Estimates, from a fitted model

# ML-estimated transverse sound velocity [km s⁻¹]; ML-estimated mean atomic volume [Å³]; ML-estimated formation enthalpy [eV atom⁻¹]; ML-estimated Debye temperature θ_D [K]; ML-estimated highest phonon frequency ω_max [cm⁻¹]
Ti₀.₅Ru₀.₅B₁.₉₇ | 5.4 8.7 -0.67 783 878
Cr2.4SiW0.6 | 4.05 12.3 -0.27 614 416
LuNi₀.₉Co₀.₁Sb (F-43m) | 2.57 20 -0.89 312 211
Sr₃Cu₂₇Si₁₂Ni | 2.97 13.7 -0.20 382 377
CrTe₃P | 1.72 26 -0.20 194 389
Fe0.9Ni0.1 | 2.96 11.9 -0.01 421 315
KSbTe₂ | 1.65 35 -0.56 163 161
YbBeAs | 2.64 17.9 -0.87 290 478
Rb2As2Si (Ibam) | 1.62 32 -0.55 167 472
P₃N | 3.65 16.3 -0.03 384 806
Y₄Ga₁₁ | 2.46 19.5 -0.59 292 225
Eu₂MgSb₂ | 2.08 31 -1.10 210 212
KRe0.2Tc0.8O4 | 1.75 16.8 -1.78 232 970
Ni₀.₄₇Mn₀.₅₃ (Fm-3m) | 2.91 12.8 -0.19 398 271
Zr₀.₂₈Nb₀.₈₄Sb₀.₉Ir₀.₉₈ | 2.43 19.7 -0.61 266 242
Pb₃W₅ | 1.86 19.2 0.39 216 223
CuCoSe2 | 2.04 18.1 -0.33 251 278
Be0.99Pt0.01 | 8.1 8.2 -0.07 1305 762
W₀.₉₉Ge₀.₀₁ | 2.86 15.8 0.00 381 227
GeSe0.9S0.1 | 1.94 23 -0.28 225 274
Cd₂Ge₀.₄₄Sn₀.₅₄₄₅Si₀.₀₀₅₅Bi₀.₀₁ (Fm-3m) | 1.62 24 0.00 183 159
Zn₀.₉₇Cu₀.₀₃O (P6₃mc) | 2.78 12.0 -1.78 419 575
Y₁.₀₈₆₄Sr₀.₀₃₃₆Rh₀.₉₈Ge₀.₉ | 2.58 19.2 -0.98 307 239